Task: estimate the ML-HSE06 result for melilite-type Ba2ZnGe2OS6(1 0 0) surface (from the bulk band edges).
Answer: ionization potential (IP) 7.08 eV

Q: What does ML-HSE06 give for the (010) surface of BaBiO2Br (Cmcm) (from the bulk band edges)?
A: The ionization potential (IP) is 6.60 eV.

Q: What does ML-r2SCAN give for the (001) surface of AlPO4 (C2221) (from the bulk band edges)?
A: The ionization potential (IP) is 9.13 eV.

Task: estimate the ML-HSE06 result for the (001) surface of Ba3B2As4 (Pnma) (from the bulk band edges).
Answer: ionization potential (IP) 3.93 eV

Q: What does ML-r2SCAN give for La2Ni2BiSb(1 0 1) surface (I-42d) (from the bulk band edges)?
A: The ionization potential (IP) is 3.35 eV.

Q: What does ML-HSE06 give for GdLu2GaO6(1 1 0) surface (C2/c) (from the bulk band edges)?
A: The ionization potential (IP) is 6.55 eV.

Task: estimate the ML-HSE06 result for Ba3As2(05-54) surface (R-3c) (from the bulk band edges).
Answer: ionization potential (IP) 3.01 eV

Q: What does ML-r²SCAN+rVV10 give for the (013) surface of BrO2F (P212121) (from the bulk band edges)?
A: The ionization potential (IP) is 8.30 eV.

Task: estimate the ML-r2SCAN result for the (20-1) surface of ZrPaTa2GaO11 (C2) (from the bulk band edges).
Answer: ionization potential (IP) 7.93 eV

Task: estimate the ML-r²SCAN+rVV10 result for Ga4Se3(0 1 0) surface (Pnnm) (from the bulk band edges).
Answer: ionization potential (IP) 4.93 eV

Task: estimate the ML-HSE06 result for In2WO6(2 1 1) surface (P42/mnm) (from the bulk band edges).
Answer: ionization potential (IP) 8.29 eV

Task: estimate the ML-HSE06 result for CaSbCuS3(1 0 0) surface (P21/m) (from the bulk band edges).
Answer: ionization potential (IP) 4.98 eV

Q: What does ML-HSE06 give for the (111) surface of GaNbIr2Sb2 (F-43m) (from the bulk band edges)?
A: The ionization potential (IP) is 4.70 eV.

Task: estimate the ML-HSE06 result for the (11-20) surface of BaGe2B6 (R3m) (from the bulk band edges).
Answer: ionization potential (IP) 4.71 eV

Q: What does ML-r2SCAN give for B16SbAs8P7(2 1 0) surface (I-4) (from the bulk band edges)?
A: The ionization potential (IP) is 5.15 eV.

Q: What does ML-r²SCAN+rVV10 give for the (010) surface of BaS (Cmcm) (from the bulk band edges)?
A: The ionization potential (IP) is 4.26 eV.

Q: What does ML-r2SCAN give for LiPrS2(02-21) surface (R-3m) (from the bulk band edges) (remark: 4f levels left out)?
A: The ionization potential (IP) is 5.36 eV.

Q: What does ML-r²SCAN+U give for MnAl2O4(1 0 0) surface (Fd-3m) (from the bulk band edges)?
A: The ionization potential (IP) is 5.30 eV.

Q: What does ML-HSE06 give for PbFe3(P2O7)2(0 1 0) surface (P21/c) (from the bulk band edges)?
A: The ionization potential (IP) is 6.07 eV.

Q: What does ML-HSE06 give for the (110) surface of InGaAs2 (I-42d) (from the bulk band edges)?
A: The ionization potential (IP) is 5.25 eV.

Task: estimate the ML-HSE06 result for RbF(1 1 1) surface (Fm-3m) (from the bulk band edges).
Answer: ionization potential (IP) 6.96 eV

Task: estimate the ML-HSE06 result for Sr2Tl2Se3(1 0 0) surface (Pc) (from the bulk band edges).
Answer: ionization potential (IP) 4.71 eV

Task: estimate the ML-HSE06 result for Sc15In16AsO48(10-10) surface (R3) (from the bulk band edges).
Answer: ionization potential (IP) 5.76 eV

Q: What does ML-HSE06 give for CaNb6S16(1 0 0) surface (Amm2) (from the bulk band edges)?
A: The ionization potential (IP) is 5.45 eV.